Estimates for ideal, clean interfaces

formula & functional & remark & W$_{sep}$ [J m-2] \\
\hline
cubic Nb(110) covered by hexagonal Pr(0001) & ML-predicted r2SCAN+rVV10 & - & 2.77 \\
cubic LiBr(100) covered by hexagonal Pt$_2$Si$_3$(10$\bar{1}$0) & ML-predicted r2SCAN+rVV10 & this method failed a lab check: work of separation & 0.36 \\
cubic TiIr$_3$(110) covered by cubic LuMg(100) & ML-predicted r2SCAN+rVV10 & - & 5.58 \\
orthorhombic BaI$_2$(101) covered by cubic Au(111) & ML-predicted r2SCAN+rVV10 & this method failed a lab check: work of separation & 0.57 \\